tetragonal Ag1 As1 Mg1 (space group No. 120) | ML-DFT-r2SCAN | estimated band-gap energy 0.0 eV
monoclinic Fr6 In1 Sb3 (space group No. 11) | ML-r2SCAN+rVV10 | estimated band-gap energy 0.5 eV